Machine-learning estimates, not calculations

Si-I, Ag_Si-Be_i complex
functional: ML-predicted HSE06
binding energy for all-neutral constituents: 1.58 eV